Estimated by a model fitted to DFT

ML-estimated HSE06 run on 3C-SiC (F-43m), Cu_i interstitial beside substitutional N on the C sublattice finished: fixed-charge binding energy (q = 0) = 0.96 eV
ML-estimated HSE06 run on monoclinic HfO2 (P21/c), nearest-neighbor pair of a Sc_Hf substitution and N substituting for O finished: energy gain upon N_O(+5) + Sc_Hf(0) → N_O–Sc_Hf(+5) = 1.49 eV
ML-estimated HSE06 run on zinc-blende SiGe, N_Ge-Zn_Si complex, an ordered alloy finished: binding energy of the pair in charge state -1 = 1.71 eV
ML-estimated HSE run on diamond cubic Si (Fd-3m, No. 227), substitutional Pt dopant neighboring a vanadium interstitial defect finished: binding energy (positive if they attract) (Pt_Si(0) + vanadium_i(+1) → Pt_Si–vanadium_i(+1)) = 1.24 eV
ML-estimated HSE06 run on beta-Si3N4, C atom at an interstitial site next to a Fe_i interstitial finished: binding energy evaluated at the valence band's top = -1.17 eV
ML-HSE06 run on cubic AlAs, Ca substituting for Al as a nearest neighbour of Ag at a site normally held by Al finished: binding energy (positive if they attract) (Ag_Al(-2) + Ca_Al(-1) → Ag_Al–Ca_Al(-3)) = -0.59 eV
ML-HSE06 run on α-quartz SiO2 (P3221), single Li interstitial with the Be-on-Si substitution as its nearest neighbour finished: binding energy (positive if they attract) (between neutral defects) = 7.25 eV
estimated HSE06 run on sinoite (Si2N2O), O on the N site next to Sc in place of one Si atom finished: binding energy (attraction positive) for O_N(+1) + Sc_Si(0) → O_N–Sc_Si(+1) = 1.19 eV
ML-HSE06 run on wurtzite GaN, Se occupying one N site paired with a single Zn atom replacing Ga at nearest-neighbour distance finished: binding energy (positive if they attract) (Fermi level at the conduction band's bottom) = 0.83 eV
surrogate HSE06 run on zircon, ZrSiO4, nearest-neighbour pair of the Y-on-Zr substitution and Sn occupying one Si site finished: binding energy (positive if they attract) (Sn_Si(-2) + Y_Zr(-1) → Sn_Si–Y_Zr(-3)) = -0.43 eV
ML-predicted HSE06 run on zinc-blende GaAs, one Na atom in place of a host Ga atom and the Ga vacancy side by side finished: pair binding energy (Na_Ga(-1) + v_Ga(0) → Na_Ga–v_Ga(-1)) = 1.13 eV
ML-predicted HSE06 run on HfZrO4 (Pc), K_Hf substitution beside B substituting for Zr, an ordered alloy finished: neutral binding energy = 2.24 eV
estimated HSE06 run on zinc-blende ZnSe (F-43m), Zn vacancy beside Ga on the Zn site finished: binding energy (positive if they attract) (between neutral defects) = 2.4 eV
ML-predicted HSE06 run on wurtzite AlN, one S atom in place of a host N atom immediately neighbouring a single Sb atom replacing Al finished: energy gain upon S_N(0) + Sb_Al(0) → S_N–Sb_Al(0) = 1.16 eV
ML-estimated HSE06 run on wurtzite ZnO, Mg occupying one Zn site immediately neighbouring Cl at an interstitial site finished: binding energy (positive if they attract) (Mg_Zn(0) + Cl_i(+1) → Mg_Zn–Cl_i(+1)) = 0.13 eV
ML-estimated HSE06 run on anatase TiO2 (I41/amd), tungsten atom occupying a titanium site paired with yttrium replacing a titanium atom finished: binding energy (positive if they attract) (between neutral defects) = 2.71 eV
estimated HSE06 run on zinc-blende ZnS, first-neighbour pair formed by As occupying one S site and a single Li interstitial finished: binding energy (positive if they attract) (Fermi level at the valence band's top) = -0.13 eV
ML-HSE06 run on diamond, N at an interstitial site and a vacancy left by a missing C atom on neighbouring sites finished: pair binding energy at total charge +1 = 6.43 eV
ML-predicted HSE06 run on alpha-Ge, extra, interstitial Ni atom beside N replacing a Ge atom finished: association energy for N_Ge(+1) + Ni_i(0) → N_Ge–Ni_i(+1) = 0.4 eV
estimated HSE06 run on monoclinic ZrO2, Cl interstitial beside C substituting for Zr finished: binding energy (positive if they attract) (C_Zr(0) + Cl_i(-1) → C_Zr–Cl_i(-1)) = 1.93 eV
surrogate HSE06 run on 2H-MoS2 (P63/mmc), complex of Se substituting for S and Sn in place of one Mo atom finished: binding energy with the Fermi level at mid-gap = -0.05 eV
ML-predicted HSE06 run on A-La2O3, Hf_La substitution paired with titanium on the lanthanum site finished: binding energy (positive if they attract) (Fermi level at mid-gap) = 0.28 eV
estimated HSE06 run on fluorite CaF2, 1NN complex of Mg on the Ca sublattice with substitutional C on the Ca site finished: binding energy (Fermi level at mid-gap) = 0.6 eV
ML-predicted HSE06 run on cassiterite (SnO2), nearest-neighbor pair of tantalum at a tin site and phosphorus on the oxygen site finished: E_B (neutral) = 1.14 eV
ML-predicted HSE06 run on β-Ga2O3, manganese at a gallium site beside lanthanum in place of one gallium atom finished: binding energy (Fermi level at the host's own trapped hole's level) = -0.13 eV
ML-predicted HSE06 run on rock-salt MgO, Ge on Mg's site next to Ti on Mg's site finished: binding energy (positive if they attract) (Fermi level at the valence band's top) = -1.57 eV
ML-estimated HSE06 run on bixbyite In2O3, nearest-neighbor pair of a N_i interstitial and a Fe_In substitution finished: binding energy (positive if they attract) (between neutral defects) = 0.76 eV
ML-estimated HSE06 run on zinc-blende InP (F-43m), phosphorus on the indium site paired with a copper interstitial finished: binding energy with the Fermi level at the valence band's top = -0.56 eV
ML-HSE06 run on crystalline InGaZnO4, with Ga and Zn ordered in rows, Be on In's site next to Zn on Ga's site finished: binding energy in the neutral charge state = 0.49 eV
ML-predicted HSE06 run on theta-Al2O3 (C2/m), interstitial Fe atom as a nearest neighbour of the Zn_Al substitutional defect finished: binding energy of the complex formed via Zn_Al(-1) + Fe_i(0) → Zn_Al–Fe_i(-1) = 0.32 eV
ML-HSE06 run on bulk hexagonal BN, complex of Ga substituting for B and Zr substituting for B finished: neutral complex dissociation energy = 0.52 eV
ML-estimated HSE06 run on rhombohedral LaAlO3, phosphorus atom occupying an oxygen site beside hafnium at a lanthanum site finished: binding energy with the Fermi level at the valence band's top = -0.02 eV